Surrogate-model predictions

[ML-PBEsol] Nb3CuSi2Pt11 (P-4m2): shear modulus = 94 GPa
[ML-r2SCAN] VZnCu6Ni4 (Pm): shear modulus = 67 GPa
[ML-r2SCAN] ErFe3Co2 (P6/mmm): shear modulus = 65 GPa
[ML-r2SCAN] Mn2CoInC (P4322): shear modulus = 74 GPa
[ML-r2SCAN] Y4NiSe3 (Cmmm): shear modulus = 41 GPa
[ML-r2SCAN] Sr5Mg4SiSnRh6 (Pmmm): shear modulus = 28 GPa
[ML-r2SCAN] In12Ga6Bi (P-1): shear modulus = 8 GPa
[ML-r2SCAN] CrNi2Ir (Cm): shear modulus = 106 GPa
[ML-r2SCAN] Zr2TiH6 (Immm): shear modulus = 61 GPa
[ML-r2SCAN] YTaNi2Sn2 (P-62c): shear modulus = 69 GPa
[ML-r2SCAN] Tm5LuAs4 (R-3m): shear modulus = 43 GPa
[ML-r2SCAN+rVV10] Al4Te3Tl (P63mc): shear modulus = 14 GPa
[ML-r2SCAN] Sc5Rh6In (Cmmm): shear modulus = 66 GPa
[ML-r2SCAN] Fr2CdZn4As4 (Pm): shear modulus = 24 GPa
[ML-r2SCAN] Ge4Al (I4/m): shear modulus = 34 GPa
[ML-r2SCAN] Fe13Pd2 (P-1): shear modulus = 61 GPa